Estimates for ideal, clean interfaces

compound; functional; remark; ideal work of separation (W_sep) [J/m²]
orthorhombic MoO3(100) covered by monoclinic Ni3Sn4(20-1); surrogate r2SCAN+rVV10; this method failed a lab check: work of separation; 0.8
Fm-3m ScAs(100) on P63/mmc Co(10-11); surrogate r2SCAN+rVV10; -; 2.41
monoclinic InTaO4(010) covered by tetragonal CoPt(101); surrogate r2SCAN+rVV10; this method failed a lab check: work of separation; 1.4
orthorhombic AlGaN2(110) [wurtzite (10-10)] covered by tetragonal Ni2B(101); surrogate r2SCAN+rVV10; this method failed a lab check: work of separation; 2.65
P-6m2 WC(11-20) on Pm-3m BaSnO3(100); surrogate r2SCAN+rVV10; this method failed a lab check: work of separation; 2.63
orthorhombic Sb2Se3(100) covered by cubic CdS(110); surrogate r2SCAN+rVV10; -; 0.34
tetragonal FePd(101) covered by tetragonal MoSi2(001); surrogate r2SCAN+rVV10; -; 3.78
monoclinic MgV2O6(10-1) covered by γ′-Cu3Al(100); surrogate r2SCAN+rVV10; this method failed a lab check: work of separation; 1.15
tetragonal KInTe2(110) covered by tetragonal ZnSnAs2(110); surrogate r2SCAN+rVV10; -; 0.91
cubic KBr(100) covered by cubic GaN(110); surrogate r2SCAN+rVV10; -; 0.66
pyroxene-type BiGaO3(001) covered by cubic LuPd(100); surrogate r2SCAN+rVV10; this method failed a lab check: work of separation; 2.75
tetragonal Pt3Ge(101) covered by tetragonal TiSb2(112); surrogate r2SCAN+rVV10; -; 2.47
cubic BaSnO3(100) covered by orthorhombic V3B4(001); surrogate r2SCAN+rVV10; this method failed a lab check: work of separation; 3.83
tetragonal TaTe4(100) covered by cubic SrTl(110); surrogate r2SCAN+rVV10; -; 1.05
Pna21 BiInO3(110) on P4/nmm CaHCl(001); surrogate r2SCAN+rVV10; -; 0.3
hexagonal Tm(0001) covered by cubic LaPt2(111); surrogate r2SCAN+rVV10; -; 3.14
tetragonal Ta2Ni(101) covered by delafossite PtCoO2(0001); surrogate r2SCAN+rVV10; -; 6.83
cubic InSb(100) covered by monoclinic Ga2O3(100); surrogate r2SCAN+rVV10; -; 0.41
C2/m TaAs2(10-1) on P-6m2 InSe(0001); surrogate r2SCAN+rVV10; this method failed a lab check: work of separation; 0.23
hexagonal Ru(10-10) covered by orthorhombic Co2Si(101); surrogate r2SCAN+rVV10; -; 5.44
P21212 Pd7Se4(110) on P3121 IrGe4(0001); surrogate r2SCAN+rVV10; -; 2.36
orthorhombic Bi2GeO5(100) covered by fcc Au(111); surrogate r2SCAN+rVV10; this method failed a lab check: work of separation; 0.68
Fm-3m Co2MnGa(110) on Pm-3m HoHg(100); surrogate r2SCAN+rVV10; -; 3.15
hexagonal SrPd5(0001) covered by cubic CoSi(111); surrogate r2SCAN+rVV10; -; 3.78
orthorhombic AlGaN2(010) [wurtzite (10-10)] covered by monoclinic Pt6Si5(001); surrogate r2SCAN+rVV10; this method failed a lab check: work of separation; 2.18
rhombohedral NaRhO2(0001) covered by orthorhombic BiTi8O7(010); surrogate r2SCAN+rVV10; this method failed a lab check: work of separation; 0.81
P21/c Co2Al9(001) on P63/mmc BaAgP(10-10); surrogate r2SCAN+rVV10; this method failed a lab check: work of separation; 1.51
orthorhombic La3TaO7(001) covered by rhombohedral BiAlO3(11-20); surrogate r2SCAN+rVV10; -; 1.81
I4/mmm In(110) on P63/mmc Cr2AlC(0001); surrogate r2SCAN+rVV10; -; 3.06
SiO2(100) (I-42d) covered by cubic ZrB12(100); surrogate r2SCAN+rVV10; this method failed a lab check: work of separation; 1.99
trigonal PtSe2(0001) covered by tetragonal NbP(001); surrogate r2SCAN+rVV10; -; 2.47
antiperovskite K3OI(100) covered by orthorhombic Cu3Sn(001); surrogate r2SCAN+rVV10; this method failed a lab check: work of separation; 1.09